ML-r2SCAN meta-GGA gives RbBa2BiBr8 (space group I4/mmm) a rigidity modulus of 9 GPa.
ML-r2SCAN+U gives LaSi3O7 (space group P21/m) a rigidity modulus of 44 GPa.
ML-r2SCAN+rVV10 predicts that C15H14FeO4 (space group C222) has a rigidity modulus of 6 GPa.
ML-r2SCAN meta-GGA predicts that Cs1 P2 W2 (space group C2/m) has a rigidity modulus of 38 GPa.
ML-r2SCAN+U gives Cs4 Ga9 Na2 O16 (space group P1) a rigidity modulus of 28 GPa.
ML-r2SCAN meta-GGA predicts that Ga5 Zn6 (space group C2/m) has a rigidity modulus of 21 GPa.
ML-r2SCAN meta-GGA predicts that C7 Sn2 Ti5 (space group P-1) has a rigidity modulus of 127 GPa.
ML-r2SCAN meta-GGA predicts that La1 O13 Sm1 W2 Zr2 (space group Pm) has a rigidity modulus of 64 GPa.